ML-r2SCAN predicts that Ba2(NbO4)F (space group No. 58) has an estimated band gap of 4.32 eV.

ML-r2SCAN gives Sc3BeB5 (space group No. 189) an E_form of -0.73 eV atom⁻¹.

ML-r2SCAN gives ZrNiPd3Pt2Rh2 (space group No. 14) an E_form of -0.37 eV atom⁻¹.

ML-RPBE gives the (102) surface of Hf14ReAg7Pd2 (space group Pnma) a DFT-RPBE OH adsorption energy of -2.19 eV.

ML-HSE06 predicts that a BaV(AsO4)2(001) slab (space group No. 12) (from the bulk band edges) has an ionization energy of 5.11 eV.

ML-GW (G0W0 from r²SCAN) gives Ga2GeTe (space group No. 122) an estimated band gap of 1.10 eV.

ML-r2SCAN gives NiCd (space group No. 221) a ρ(300 K) of 5.0 uOhm cm.

ML-r2SCAN gives B6TeO12 (space group R-3) (remark: without LO-TO splitting) a highest Γ-point phonon frequency of 1580 cm⁻¹.

ML-r²SCAN+rVV10 gives cubic PbTiO3 (110) covered by Pb2ZrTiO6 (110) [perovskite (100)] (remark: this method failed a lab check) an ideal work of separation of 1.63 J/m².

ML-r2SCAN predicts that the (310) surface of Ba3BiN (space group Pm-3m) (from the bulk band edges) has an ionization energy of 2.06 eV.

ML-HSE06 + spin-orbit coupling gives the junction between Al0.6875Ga0.3125As0.5625Sb0.4375 and Hg0.1875Cd0.5Mg0.3125S, pseudomorphic on AlP0.75Sb0.25(001) (remark: this method failed a lab check) a conduction band offset (second layer relative to the first layer) of -0.78 eV.

ML-HSE06 + spin-orbit coupling predicts that the junction between In0.125Ga0.875As0.8125P0.1875 and SiGe (Ge fraction 0.9375), pseudomorphic on Si0.25Ge0.75(110) (remark: this method failed a lab check) has a valence band offset (first layer relative to the second layer) of -0.55 eV.

ML-r²SCAN+U gives Ba3Mg3MoRh3O14 (space group No. 160) an E_form of -2.26 eV atom⁻¹.

ML-r2SCAN gives Sc3SiTe2 (space group No. 139) an E_form of -1.16 eV atom⁻¹.

ML-r2SCAN predicts that RhGa4Se4 (space group No. 13) has a modulus of rigidity (G) of 20.0 GPa.

ML-r²SCAN+rVV10 gives TlBi3Se2S3 (space group No. 166) a conduction-band effective mass of 0.202 m₀.